Estimated by a model fitted to DFT

| Formula | Functional | Work of separation [J/m²] |
|---|---|---|
| hexagonal Nb<sub>2</sub>AlC(0001) on top of tetragonal TiAl<sub>3</sub>(112) | surrogate r2SCAN+rVV10 | 4.2 |